Surrogate-model predictions for real and hypothetical materials (not calculations):

ML-hybrid DFT (HSE06) gives Te replacing Ba (TeBa) in trigonal BaCu$_2$Se$_2$ (P$\bar{3}$m1, #164) (remark: further charges may be stable) a transition level above valence band (0/-1) of 0.92 eV. ML-r²SCAN with HSE06 band edges gives a Cd-on-Ge antisite defect (CdGe) in tetragonal cadmium germanium phosphide (I$\bar{4}$2d, #122) (remark: further charges may be stable) a transition level above valence band (0/-1) of 0.14 eV. ML-r²SCAN with HSE06 band edges gives Co on Ga's site in Lu3Ga5O12 (Ia-3d) (remark: further charges may be stable) a transition level above valence band (0/-1) of 3.09 eV. ML-r²SCAN+rVV10 with HSE06 band edges predicts that K replacing Ba (KBa) in orthorhombic BaHgSe$_2$ (Pmc2$_1$, #26) (remark: further charges may be stable) has a transition level above valence band (0/-1) of 0.16 eV. ML-r²SCAN with HSE06 band edges predicts that S replacing F (SF) in monoclinic zirconium tetrafluoride (P2$_1$/c, #14) (remark: further charges may be stable) has a transition level above valence band (0/-1) of 5.16 eV. ML-hybrid DFT (HSE06) predicts that N replacing Se (NSe) in rhombohedral Zn$_2$TeSe (R3m, #160) (remark: further charges may be stable) has a transition level above valence band (0/-1) of 0.05 eV. ML-hybrid DFT (HSE06) predicts that C replacing S (CS) in monoclinic Al$_4$(P$_2$S$_6$)$_3$ (C2, #5) (remark: further charges may be stable) has a transition level above valence band (0/-1) of 1.60 eV. ML-r²SCAN+rVV10 with HSE06 band edges predicts that S vacancy in WSeS (P-6m2) (remark: further charges may be stable) has a transition level above valence band (0/-1) of 0.99 eV. ML-r²SCAN with HSE06 band edges predicts that a Nb-on-Zn antisite defect (NbZn) in orthorhombic LaZn$_2$NbN$_4$ (Pmn2$_1$, #31) (remark: further charges may be stable) has a transition level above valence band (0/-1) of 2.87 eV. ML-DFT (r2SCAN) gives Cl on O's site in ZrO2 (P21/c) (remark: further charges may be stable) a transition level above valence band (0/-1) of 4.97 eV. ML-hybrid DFT (HSE06) gives an Al-on-Ca antisite defect (AlCa) in orthorhombic Al$_4$CaO$_7$ (Pmn2$_1$, #31) (remark: further charges may be stable) a transition level above valence band (0/-1) of 5.71 eV. ML-r²SCAN with HSE06 band edges predicts that Be on Cu's site in RbY2Cu3S5 (Cmcm) (remark: further charges may be stable) has a transition level above valence band (0/-1) of 2.41 eV. ML-hybrid DFT (HSE06) predicts that a N-on-O antisite defect (NO) in orthorhombic Zn$_2$AlO$_2$N (Cmc2$_1$, #36) (remark: further charges may be stable) has a transition level above valence band (0/-1) of 1.31 eV. ML-r²SCAN with HSE06 band edges predicts that Mg replacing Y (MgY) in hexagonal Y$_3$CuGeS$_7$ (P6$_3$, #173) (remark: further charges may be stable) has a transition level above valence band (0/-1) of 0.62 eV. ML-r²SCAN+rVV10 with HSE06 band edges predicts that interstitial H (H$_\text{i}$) in rhombohedral molybdenum sulfide selenide (R3m, #160) (remark: further charges may be stable) has a transition level above valence band (0/-1) of 1.20 eV. ML-hybrid DFT (HSE06) predicts that Zr replacing Y (ZrY) in tetragonal Y$_2$Hf$_2$O$_5$Se$_2$ (I4/mmm, #139) (remark: further charges may be stable) has a transition level above valence band (0/-1) of 3.00 eV.